Machine-learning estimates, not calculations

1. SrMg (100) (Pm$\bar{3}$m)/Ca$_{3}$SnO (100) (Pm$\bar{3}$m) interface: surrogate r2SCAN+rVV10 (remark: this method failed a lab check: work of separation) work of separation 1 J m-2
2. Hf$_{5}$Al$_{3}$N (10$\bar{1}$1) (P6$_{3}$/mcm)/KPrS$_{2}$ (10$\bar{1}$4) (R$\bar{3}$m) interface: surrogate r2SCAN+rVV10 (remark: this method failed a lab check: work of separation) work of separation 1.3 J m-2
3. IrO$_{2}$ (100) (P4$_{2}$/mnm)/Rh (110) (Fm$\bar{3}$m) interface: surrogate r2SCAN+rVV10 work of separation 3 J m-2
4. Pt$_{2}$Si (101) (I4/mmm)/Te$_{2}$SO$_{7}$ (110) (Pmn2$_{1}$) interface: surrogate r2SCAN+rVV10 (remark: this method failed a lab check: work of separation) work of separation 0.7 J m-2
5. Fm-3m ThSe(100) on P-4m2 InGaSb2(001) [zincblende (100)]: surrogate r2SCAN+rVV10 (remark: this method failed a lab check: work of separation) work of separation 1.2 J m-2
6. Pm-3m Ca3BiN(110) on Fm-3m Rb2Se(110): surrogate r2SCAN+rVV10 work of separation 0.5 J m-2
7. Pm-3m FeNi3(110) on Pmmn RuB2(110): surrogate r2SCAN+rVV10 work of separation 3.9 J m-2
8. Ba$_{2}$ZrO$_{4}$ (110) (I4/mmm)/As$_{2}$S$_{3}$ (010) (P2$_{1}$/c) interface: surrogate r2SCAN+rVV10 work of separation 0.5 J m-2
9. LiBr (100) (Fm$\bar{3}$m)/Ba$_{3}$TiS$_{5}$ (001) (I4/mcm) interface: surrogate r2SCAN+rVV10 work of separation 0.4 J m-2
10. Pnma NiGe(101) on Pm-3m CoGa(110): surrogate r2SCAN+rVV10 work of separation 2.8 J m-2
11. I4/m Hf5Te4(110) on P63/mmc AuSn(0001): surrogate r2SCAN+rVV10 work of separation 1.4 J m-2
12. Pb (100) (Fm$\bar{3}$m)/GaN (110) (F$\bar{4}$3m) interface: surrogate r2SCAN+rVV10 (remark: this method failed a lab check: work of separation) work of separation 0.9 J m-2
13. KBr (100) (Fm$\bar{3}$m)/MgCN$_{2}$ (01$\bar{1}$2) (R$\bar{3}$m) interface: surrogate r2SCAN+rVV10 work of separation 0.3 J m-2
14. Ca$_{3}$BiN (110) (Pm$\bar{3}$m)/CuInS$_{2}$ (110) (I$\bar{4}$2d) interface: surrogate r2SCAN+rVV10 work of separation 1.1 J m-2
15. MoP$_{2}$ (021) (Cmc2$_{1}$)/NbGa$_{3}$ (001) (I4/mmm) interface: surrogate r2SCAN+rVV10 work of separation 2.7 J m-2
16. TmMg (100) (Pm$\bar{3}$m)/Zr$_{3}$AlN (001) (Cmcm) interface: surrogate r2SCAN+rVV10 work of separation 2.5 J m-2